Estimated by a model fitted to DFT

Co2MnGe(110) (Fm-3m)/CaI2(0001) (P-3m1) stack / surrogate r²SCAN+rVV10 (remark: this method failed a lab check: work of separation) / interfacial work of separation 0.36 J m-2
MgCu2(110) (Fd-3m)/Ni2Si(100) (Pnma) stack / surrogate r²SCAN+rVV10 / interfacial work of separation 3.64 J m-2